Bi8F6GeO12Sr (space group #10) was studied in ML-HSE, where its electronic permittivity equals 4.3. ordered Hg0.25Cd0.75Te (space group #6) was studied in ML-r²SCAN, where its electronic permittivity by r2SCAN equals 9. Within ML-HSE, BaNd2O10Ti3 (space group #63) is found to have an electronic permittivity of 4.6. Within ML-HSE, Be4La2S7 (space group #194) is found to have an electronic permittivity of 5.5. C10H24BrN2NaO5 (space group C2) was studied in ML-r²SCAN, where its electronic permittivity by r2SCAN equals 2.4. Within ML-r²SCAN, B3HoO6 (space group #15) is found to have an electronic permittivity of 3.1. GdKMo2O8 (space group #13) was studied in ML-HSE, where its electronic permittivity equals 3.5. AsOYZn (space group #166) was studied in ML-r²SCAN, where its electronic permittivity by r2SCAN equals 8. Ca3MoO5 (space group #12) was studied in ML-r2SCAN and HSE06, where its electronic permittivity equals 4.3. Am3NbO6 (space group #14) was studied in ML-r2SCAN+U and HSE06, where its electronic permittivity equals 6.7. Be3H7Re (space group #194) was studied in ML-HSE, where its electronic permittivity equals 4.5. Within ML-HSE, LiMn10O20 (space group #15) is found to have an electronic permittivity of 6.2. SrMgF4 (space group Cmc21) was studied in ML-r²SCAN, where its electronic permittivity by r2SCAN equals 2.1. Within ML-HSE, MnO6Ta2 (space group #15) is found to have an electronic permittivity of 4.4. Ag2As2Cu2S5Si2 (space group #2) was studied in ML-HSE, where its electronic permittivity equals 7.4. Within ML-HSE, O5SSiZn (space group #15) is found to have an electronic permittivity of 2.8. Within ML-r²SCAN, CsFrO5Zr2 (space group #166) is found to have an electronic permittivity by r2SCAN of 3.7. Within ML-r2SCANh, ordered Ga0.5Al0.5Te (space group #11) is found to have an electronic permittivity of 7.3. Ba2CaCuIr2O8 (space group #14) was studied in ML-HSE, where its electronic permittivity equals 6.8. Ag3Ca6Ir13K12O42 (space group #8) was studied in ML-HSE, where its electronic permittivity equals 6.6. Within ML-HSE, O7P2Pd (space group #2) is found to have an electronic permittivity of 3.9. AgSiSm3Te7 (space group #84) was studied in ML-r²SCAN, where its electronic permittivity equals 10. Within ML-r²SCAN, F12Mn9O8S4 (space group #2) is found to have an electronic permittivity by r2SCAN of 3.1. GdSc3O6 (space group Ia-3) was studied in ML-HSE06, on the structure from r2SCANh, where its electronic permittivity in HSE06 equals 3.9.